Calculated results with some random noise added

crystal  symmetry  system  method  remark  result
monoclinic HfO2  -  nearest-neighbour pair of substitutional Sr on the Hf site and the Mg-on-Hf substitution  approximate HSE06  Mg_Hf–Sr_Hf(-4) may not be converged  binding energy of the pair in charge state -4 -0.65 eV
monoclinic ZrO2  -  nearest-neighbour pair of N occupying one O site and Nb on the Zr sublattice  approximate HSE06  -  binding energy (positive if they attract) (N_O(-1) + Nb_Zr(+1) → N_O–Nb_Zr(0)) 0.39 eV
wurtzite GaN  P63mc  Sc_Ga-V_N pair  approximate HSE06  -  energy gain upon Sc_Ga(0) + v_N(+1) → Sc_Ga–v_N(+1) 0 eV
wurtzite ZnO  -  complex of one In atom in place of a host Zn atom and S occupying one O site at nearest-neighbour separation  approximate HSE06  -  binding energy with pair and constituents neutral -0.17 eV
HfZrO4  Pc  extra H atom between lattice sites as a nearest neighbour of the C_O substitutional defect, an ordered alloy  approximate HSE06  -  binding energy of the -1 complex 2.18 eV
sapphire (Al2O3)  -  Ca_Al-La_Al complex  approximate HSE06  -  defect-pair binding energy for Ca_Al(0) + La_Al(0) → Ca_Al–La_Al(0) 0.57 eV
β-Ga2O3  -  1NN complex of the Mg_Ga substitutional defect with substitutional Ca on the Ga site  approximate HSE06  the host may rearrange around Ca_Ga–Mg_Ga(+1)  pair binding energy at total charge +1 0.57 eV
bulk 2H-MoS2  -  nearest-neighbour pair of the Cl-on-S substitution and one Ta atom in place of a host Mo atom  approximate HSE06  -  neutral binding energy 1.71 eV
rhombohedral LaAlO3  R-3c  V_Al-V_O complex  approximate HSE06  the host may rearrange around v_Al–v_O(+2)  complex binding energy, v_Al(0) + v_O(+2) → v_Al–v_O(+2) 1.6 eV
bixbyite In2O3  Ia-3  C occupying one O site next to the F interstitial  approximate HSE06  C_O–F_i(+2) can rearrange into a lower defect; the host may rearrange around C_O(+4); F_i can rearrange into a lower defect  fixed-charge binding energy (q = +2) 1.42 eV
zinc-blende SiGe  -  P at a Ge site beside B at a Ge site, an ordered alloy  approximate HSE06  -  binding energy (positive if they attract) (between neutral defects) 0.97 eV
4H-SiC  -  B_Si-B_Si complex  approximate HSE06  -  fixed-charge binding energy (q = -1) 0.12 eV
hexagonal La2O3  P-3m1  1NN complex of F substituting for O with Y substituting for La  approximate HSE06  -  pair binding energy for a Fermi level at the host's own trapped hole's level -0.4 eV
α-quartz SiO2  -  As_Si-F_i pair  approximate HSE06  F_i can rearrange into a lower defect  binding energy (positive if they attract) (between neutral defects) 4.73 eV
zinc-blende GaAs  F-43m  complex of N on the As site and Se substituting for As  approximate HSE06  the host may rearrange around N_As–Se_As(-1)  pair binding energy at total charge -1 -0.1 eV
wurtzite AlN  -  Ga_Al-Zn_Al pair  approximate HSE06  -  complex binding energy with E_F at mid-gap 0.01 eV
diamond cubic Si  -  B_Si-Sb_Si pair  approximate HSE06  -  binding energy for E_F pinned at the conduction band's bottom 0.43 eV
β-Si3N4  -  first-neighbour pair formed by substitutional Ge on the Si site and H at an interstitial site  approximate HSE06  -  binding energy (positive if they attract) (Ge_Si(0) + H_i(-1) → Ge_Si–H_i(-1)) 0.89 eV
InGaZnO4  P2/m  Sn on Ga's site next to a vacancy of Ga, an ordered alloy  approximate HSE06  v_Ga can rearrange into a lower defect  charge-conserving binding energy for Sn_Ga(+1) + v_Ga(-3) → Sn_Ga–v_Ga(-2) 1.09 eV
cubic BN  -  substitutional O on the N sublattice beside a Mg_B substitution  approximate HSE06  -  Fermi-level-dependent binding energy at the valence band's top 1.31 eV
tetragonal SrTiO3  I4/mcm  complex of a Na atom occupying a Sr site and interstitial H  approximate HSE06  sensitive to the host's soft mode; the perfect host can distort, which the reference lacks  reaction energy gain for Na_Sr(-1) + H_i(+1) → Na_Sr–H_i(0) 0.47 eV
bixbyite Sc2O3  -  vacancy on the O sublattice adjacent to Mg at a site normally held by Sc  approximate HSE06  -  complex binding energy, Mg_Sc(-1) + v_O(+1) → Mg_Sc–v_O(0) 0.41 eV
germanium  -  complex of a N_Ge substitution and a Si atom occupying a Ge site  approximate HSE06  -  energy lowering upon pairing, N_Ge(+1) + Si_Ge(0) → N_Ge–Si_Ge(+1) 0.38 eV
rutile SnO2  -  complex of the Sn monovacancy and a vacancy on the O sublattice at nearest-neighbour separation  approximate HSE06  v_O–v_Sn(+2) can rearrange into a lower defect; the host may rearrange around v_O–v_Sn(+2); a lower state of v_O–v_Sn(+2) may be missing; v_O–v_Sn can rearrange into a lower defect; v_Sn(0) can rearrange into a lower defect; the host may rearrange around v_Sn(0); v_Sn can rearrange into a lower defect  pair binding energy at total charge +2 1.97 eV